These calculated values have been blurred a little, so none is exact

| Crystal | Symmetry | Case | Method | Remark | Result |
|---|---|---|---|---|---|
| bulk 2H-MoS2 | - | 1NN complex of the S vacancy with the S vacancy | approximate HSE06 | - | binding energy of the complex formed via v_S(0) + v_S(0) → v_S–v_S(0) -0.03 eV |
| bulk 2H-WS2 | - | Mo_int carrying total charge +1, unpaired electrons: 5 | approximate r2SCAN | r2SCAN's barrier changed by -0.10 eV from the smaller supercell to the larger, so it may not be converged in the cell's size | migration barrier (within the (0 0 1) plane) 0.64 eV |
| zinc-blende GaP | F-43m | nearest-neighbour configuration of the Si_Ga substitutional defect and the O-on-P substitution | approximate HSE06 | - | binding energy (positive if they attract) (O_P(+1) + Si_Ga(+1) → O_P–Si_Ga(+2)) 0.16 eV |
| cubic GaAs | - | Cu_Ga substitutional defect next to B occupying one Ga site | approximate HSE06 | - | stabilization energy of the pair in B_Ga(0) + Cu_Ga(0) → B_Ga–Cu_Ga(0) 0.34 eV |
| diamond (C) | - | Al on C's site next to interstitial C | approximate HSE06 | Al_C–C_i(+2) has rearranged away from the named sites | thermodynamic +2/0 level above the valence band 1.61 eV |
| AlAs | F-43m | Ti atom at an interstitial site in charge state +1, zinc-blende, unpaired electrons: 3 | approximate HSE06 | - | long-range migration barrier (in all three dimensions) 1.85 eV |
| hexagonal La2O3 | - | F at a site normally held by O and O at an interstitial site on neighbouring sites | approximate HSE06 | the host may rearrange around F_O–O_i(+2); the host may rearrange around F_O–O_i(+1) | transition level for +2/+1 relative to the VBM 0.21 eV |
| α-quartz SiO2 | P3221 | Mg on Si's site next to S on O's site | approximate HSE06 | Mg_Si–S_O(+3) has rearranged away from the named sites; Mg_Si–S_O(+3) may not be converged; the host may rearrange around Mg_Si–S_O(+3) | energy of the +3/+2 transition above the valence band top 0.4 eV |
| TiSi2 | Fddd | Mn substituting Ti and migrating via a Ti vacancy, C54 | approximate r2SCAN | - | migration barrier (along [0 1 1]) 4.33 eV |
| wurtzite GaN | P63mc | nearest-neighbour configuration of Be occupying one Ga site and one Be atom in place of a host Ga atom | approximate HSE06 | - | association energy for Be_Ga(-1) + Be_Ga(0) → Be_Ga–Be_Ga(-1) 0.05 eV |
| α-quartz GeO2 | P3121 | F_O-Y_Ge complex | approximate HSE06 | the host may rearrange around F_O–Y_Ge(+2); Y_Ge can rearrange into a lower defect; the host may rearrange around Y_Ge(+1) | association energy for F_O(+1) + Y_Ge(+1) → F_O–Y_Ge(+2) 0.99 eV |
| Ru | P63/mmc | Pt migration by the vacancy mechanism, hcp, on Ru's site, paired with a vacancy of Ru | approximate r2SCAN | - | migration enthalpy (within the (0 0 1) plane) 2.44 eV |
| YOF | - | Ti in interstitial configuration, q = +4, rhombohedral | approximate r2SCAN | r2SCAN's barrier changed by +0.55 eV from the smaller supercell to the larger, so it may not be converged in the cell's size; In r2SCAN a form with the displaced host atom further from the guest, or the host further rearranged, lies up to 0.8 eV below the lowest compact form; In r2SCAN the search met a form with two or more host atoms on other elements' sites, 3.5 eV under the path's top; The r2SCAN search in 96 sites also met a path whose top is at only about 2.0 eV | long-range migration barrier (within the (0 0 1) plane) 2.31 eV |
| Sc2O3 | Ia-3 | interstitial antimony diffusion, bixbyite, charge +1 | approximate r2SCAN | - | migration barrier (in all three dimensions) 2.43 eV |
| Ga2O3 | C2/m | Li migration by the interstitial mechanism, β-phase, charge +1 | approximate r2SCAN | - | long-range migration barrier (along [0 1 0]) 0.33 eV |
| MgO | - | -1 state of N atom at an interstitial site, rock-salt | approximate HSE06 | - | migration barrier (in all three dimensions) 1.35 eV |
| HfZrO4 | Pc | Y in place of one Hf atom beside a N_O substitution, an ordered alloy | approximate HSE06 | - | ε(+3/+2) referenced to the valence band edge 1.31 eV |
| monoclinic ZrO2 | - | calcium on the zirconium site next to substitutional tantalum on the zirconium sublattice | approximate HSE06 | - | -1/-2 thermodynamic level (from VBM) 4.81 eV |
| Al2O3 | R-3c | P in interstitial configuration with charge -1, corundum | approximate HSE06 | - | migration enthalpy (in all three dimensions) 1.15 eV |
| cubic BN | - | C on N's site next to Mg on B's site | approximate HSE06 | - | binding energy associated with C_N(-1) + Mg_B(-1) → C_N–Mg_B(-2) -2.17 eV |
| Ge-I | - | Ga on Ge's site next to N on Ge's site | approximate HSE06 | - | transition level for -1/-2 relative to the VBM 1.5 eV |
| wurtzite AlN | - | C_N-Mg_Al complex | approximate HSE06 | - | binding energy (attraction positive) for C_N(-1) + Mg_Al(-1) → C_N–Mg_Al(-2) -1.46 eV |
| In2O3 | - | -3 state of B on the In site paired with a In vacancy, bixbyite | approximate r2SCAN | - | hopping barrier for long-range diffusion (in all three dimensions) 2.59 eV |
| monoclinic HfO2 | - | N_i-N_i complex | approximate HSE06 | N_i can rearrange into a lower defect | pair binding energy at total charge +2 1.88 eV |
| diamond cubic Si | Fd-3m | Zn_Si-V_Si complex | approximate HSE06 | - | transition level above valence band (0/-1) 0.76 eV |
| wurtzite BeO | P63mc | B_Be-F_O complex | approximate HSE06 | B_Be–F_O(-3) can rearrange into a lower defect; B_Be–F_O can rearrange into a lower defect | energy released by the reaction B_Be(-2) + F_O(-1) → B_Be–F_O(-3) 2.91 eV |
| Au | - | O on interstitial sites, fcc | approximate r2SCAN | - | migration barrier (in all three dimensions) 0.56 eV |
| ZnTe | F-43m | Cr_int carrying total charge 0, zinc-blende, unpaired electrons: 4 | approximate r2SCAN | The search reached its limit of time before it had tried every likely hop, so a lower path is likelier than usual; In r2SCAN, at the highest saddle, a mostly filled level lies 0.15 eV above the host's conduction edge, so with that method's gap the defect may not hold this charge there; The lowest form's or the saddle's largest moves, in the smaller cell and then in HSE06, add up to over 0.8 Å, so HSE06's value is less sure | energy barrier for diffusion (excluding formation) (in all three dimensions) 1.33 eV |
| β-Si3N4 | - | one B atom in place of a host Si atom adjacent to a single Ti atom replacing Si | approximate HSE06 | - | (0/-1) level measured from the valence band maximum 1.05 eV |
| rhombohedral LaAlO3 | R-3c | O vacancy beside substitutional N on the O sublattice | approximate HSE06 | - | charge-conserving binding energy for N_O(+1) + v_O(+2) → N_O–v_O(+3) 0.92 eV |
| 4H-SiC | - | As at a Si site next to P substituting for Si | approximate HSE06 | - | binding energy (positive if they attract) (As_Si(+1) + P_Si(+1) → As_Si–P_Si(+2)) -0.4 eV |
| zircon-type ZrSiO4 | - | La on Zr's site next to a vacancy of O | approximate HSE06 | - | binding energy of the pair in charge state +2 0.96 eV |